Machine-learning estimates, not calculations

We ran surrogate r2SCAN+rVV10 on a ZrB2(11-20)/β-W(100) stack and found that its work of separation W_sep is 5.14 J/m2.
We ran surrogate r2SCAN+rVV10 on a V3Si(100)/NbAu2(10-11) stack and found that its work of separation W_sep is 3.87 J/m2.
When a CrO2(100)/Sn(101) stack is calculated with surrogate r2SCAN+rVV10, the work of separation W_sep is 1.15 J/m2.
We ran surrogate r2SCAN+rVV10 on a ScPd3(110)/Mn2Au(103) stack and found that its work of separation W_sep is 3.05 J/m2.
When a TiTe2(0001)/Ru(10-11) stack is calculated with surrogate r2SCAN+rVV10, the work of separation W_sep is 1.93 J/m2.
When a HfW2(111)/CoB(001) stack is calculated with surrogate r2SCAN+rVV10, the work of separation W_sep is 6.05 J/m2.
When Fm-3m CoSi2(110) on Fm-3m Rh2P(111) is calculated with surrogate r2SCAN+rVV10, the work of separation W_sep is 3.06 J/m2.
We ran surrogate r2SCAN+rVV10 on a SrF2(111)/Ba2ZnN2(101) stack and found that its work of separation W_sep is 0.29 J/m2.